Sr6Ca4Ge5S20 in P1 by ML-r2SCAN → incompressibility 40.7 GPa
Y15Gd16SbO48 in Aem2 by ML-r2SCAN → incompressibility 142 GPa
SrIrO4 (strontium iridium oxide) in P2/c by ML-r2SCAN → incompressibility 87 GPa
MgSbAu6 in I4/mmm by ML-r2SCAN → incompressibility 115 GPa
NaMg31Ge16 (sodium magnesium germanide) in I-43m by ML-r2SCAN → incompressibility 53 GPa
CuSr2AsN in P4/mbm by ML-r2SCAN → incompressibility 66 GPa
Al3HfN4 (aluminum hafnium nitride) in Pmn21 by ML-r2SCAN → incompressibility 193 GPa
W2CaC (tungsten calcium carbide) in P63/mmc by ML-r2SCAN → incompressibility 140 GPa